Surrogate-model predictions

compound  method  remark  ideal work of separation [J/m^2]
Sr (001)–Ni2B (101) (CuAl2 structure) interface  surrogate r2SCAN+rVV10  this method has passed no lab check, and failed one on pairs that react  2.34
NbRu (110) [P4/mmm] covered by Mo (100) [Im-3m]  surrogate r2SCAN+rVV10  -  5.23
LaRh (010) [Cmcm] covered by Sr2Ru3O10 (10-1) [C2/m]  surrogate r2SCAN+rVV10  -  4.08
NdB3O6 (10-1) [C2/c] covered by Pd3Sn (100) [Pm-3m]  surrogate r2SCAN+rVV10  this method failed a lab check: work of separation  0.86
SrPd5 (11-21) [P6/mmm] covered by W2B (211) [I4/mcm]  surrogate r2SCAN+rVV10  -  3.86
TbNiSb (110) [F-43m] covered by Ta5B6 (010) [Cmmm]  surrogate r2SCAN+rVV10  this method failed a lab check: work of separation  3.19
Ge2Sb2Te5 (0001) [P-3m1] covered by TiSi2 (010) [Cmcm]  surrogate r2SCAN+rVV10  this method failed a lab check: work of separation  1.32
Pt2Ge (10-11) [P-62m] covered by ZrSi (001) [Cmcm]  surrogate r2SCAN+rVV10  -  3.82
SrZnF4 (101) [I4_1/a] covered by V2C (010) [Pbcn]  surrogate r2SCAN+rVV10  this method failed a lab check: work of separation  2.4
TlSbTe2 (0001) [R-3m] covered by MgF2 (100) [P4_2/mnm]  surrogate r2SCAN+rVV10  -  0.22
Ti2C (111) [Fd-3m] covered by PtSi (100) [Pnma]  surrogate r2SCAN+rVV10  -  4.53
ZrS2 (0001) [P-3m1] covered by MoS2 (0001) [P6_3/mmc]  surrogate r2SCAN+rVV10  -  0.29
YNi2 (100) [Fd-3m] covered by Ti2AlN (0001) [P6_3/mmc]  surrogate r2SCAN+rVV10  -  4.13
Fm-3m LaH2(111) on Fm-3m VN(100)  surrogate r2SCAN+rVV10  -  1.7
HfS2 (0001) [P-3m1] covered by RbTbSe2 (11-20) [R-3m]  surrogate r2SCAN+rVV10  -  0.37
CuBS2 (101) [I-42d] covered by Ca4As2O (001) [I4/mmm]  surrogate r2SCAN+rVV10  -  1.4
YOF (01-12) [R-3m] covered by MgAu (111) [Pm-3m]  surrogate r2SCAN+rVV10  this method failed a lab check: work of separation  0.95
Pb (111)–TiSi2 (111) (C49 structure) interface  surrogate r2SCAN+rVV10  this method has passed no lab check, and failed one on pairs that react  1.14
Cd (10-11) [P6_3/mmc] covered by C (0001) [P6_3/mmc]  surrogate r2SCAN+rVV10  -  0.3
Cu3Au (100) [Pm-3m] covered by PrPt2 (110) [Fd-3m]  surrogate r2SCAN+rVV10  -  3.08
MgGeP2 (100) [I-42d] covered by NbIr (100) [P4/mmm]  surrogate r2SCAN+rVV10  this method failed a lab check: work of separation  3.39
CoAl (110)–Nb2C (0001) (anti-CdI2 structure) interface  surrogate r2SCAN+rVV10  this method has passed no lab check, and failed one on pairs that react  4.81
C2/m Ni3Sn4(20-1) on I4/m Nb5Se4(100)  surrogate r2SCAN+rVV10  -  0.81
GaAs (100) [F-43m] covered by Ga2AsP (001) [P-4m2] [zincblende (100)]  surrogate r2SCAN+rVV10  -  2.77